At the ML-r2SCAN level, RbGaCr2O8 (C2/m) shows a bulk modulus K of 31.9 GPa.
At the ML-r²SCAN+rVV10 with HSE06 band edges level, the interface between Pd(001) and rock salt-structured LiF(110) shows an n-type Schottky barrier of 6.37 eV.
At the ML model of a learned potential level, a-SiO$_2$–La$_2$O$_3$–Sc$_2$O$_3$ (83.7 mol% SiO$_2$, 12.2 mol% La$_2$O$_3$, 4.1 mol% Sc$_2$O$_3$) shows a volumetric mass density of 3.21 g/cm^3.
At the ML-r2SCAN level, BaCeAgSe$_2$S (Cmcm, #63) shows a ΔE$_f$ of -1.86 eV atom⁻¹.
According to ML-r²SCAN+rVV10, 2L-WBe$_2$Se$_4$ (remark: this method failed a lab check) has a reversible work of separation per unit interface area of 0.327 J/m2.
According to ML-r2SCAN, the (101) surface of Mo$_3$Ga$_4$Si$_2$ (C2, #5) has a work function φ of 4.53 eV.
At the ML-r²SCAN with HSE06 band edges level, F on O's site in Tm2Ti2O7 (Fd-3m) (in the growth that favours it most) (remark: further charges may be stable) shows a formation energy with the Fermi level at midgap of -0.96 eV.
At the ML-r2SCAN level, amorphous SiO$_2$/HfO$_2$ with a mixed-oxide dipole layer (50% In, 50% Lu) (remark: a learned potential made the glass; this method failed a lab check; the HfO2 is largely crystalline) shows a shift in threshold voltage of -0.171 V.